Approximate values from a learned model for real and hypothetical materials (not simulated directly)

Formula; Space group; System; Method; Remark; Result
platinum(111)/1L-ZrNCl; -; -; ML-r2SCAN+rVV10; -; unrelaxed work of separation W_sep 0.40 J m-2
La3AlSn3; Pmma; (210) surface; ML-r2SCAN+D4; -; surface energy γ 0.86 J m-2
Hf₂Mn₃Sb₂Ru; No. 65; -; ML-DFT (r2SCAN); -; bulk resistivity at room temperature 83 μΩ cm
Pd₃P/gallium nitride (0001̄) interface; -; -; ML-DFT (r2SCAN); -; interfacial energy 1.42 J m-2
HfNi11P; C2/m; -; ML-DFT (r2SCAN); -; K0 211 GPa
GaCu₃O₃; No. 139; -; ML-DFT (r2SCAN); -; Drude plasma energy ħΩ_p 1.28 eV
monolayer antimonene on Zn(0001); -; -; ML-r2SCAN+rVV10 with HSE06 band edges; this method failed a lab check; barrier height ΦBn 0.71 eV
Pb2ZrTiO6; P4mm; interstitial Li; ML-r2SCAN with HSE06 band edges; further charges may be stable; (+1/0) charge transition level above the VBM 3.01 eV
Cu₅Sc₃In₂O₁₀; No. 2; -; ML-DFT (r2SCAN); -; electron band mass 0.69 m_e
Ba₄Hf₃S₁₀; No. 36; -; ML-GW (G0W0@r2SCAN); -; predicted Eg 2.10 eV
Dy₂ZnS₄; No. 62; zirconium incorporated on the dysprosium sublattice; ML-r2SCAN with HSE06 band edges; "further charges may be stable; 4f levels left out"; (0/-1) charge transition level above the VBM 3.18 eV
ordered KRbIn₁.₅Ga₁.₅As₆; No. 5; -; ML-r2SCAN and r2SCAN+rVV10; -; low-frequency dielectric constant 13.3
La₃Mg₃₈Zn₈Sn₆; No. 136; -; ML-DFT (r2SCAN); -; Drude plasma energy ħΩ_p 2.85 eV
film of iridium(111) on Si-terminated trivanadium silicide (111); -; -; ML-r2SCAN+rVV10; this method failed a lab check; work of separation (WoS) 4.91 J m-2
CoAl(110) on Ta3N5(011) (pseudobrookite structure); -; -; ML-r2SCAN+rVV10 with HSE06 band edges; -; barrier height ΦBn 0.19 eV
Sc₂SnTa₂O₉ (100); No. 15; -; ML-DFT (r2SCAN); -; ionization potential 5.70 eV